Approximate values from a learned model for possibly hypothetical materials (not calculations)

ML-r2SCAN run on Pd2PtTe6 [C2/m] finished: bulk modulus = 45.2 GPa